Surrogate-model predictions for possibly hypothetical materials (not calculations).

monoclinic Au<sub>3</sub>HSe<sub>2</sub>O<sub>8</sub> in C2/m; ML-r²SCAN; mean electron effective mass 0.8 electron masses
monoclinic ZrAgKTe<sub>3</sub> in P2<sub>1</sub>/m; ML-r2SCAN+rVV10; mean electron effective mass 0.7 electron masses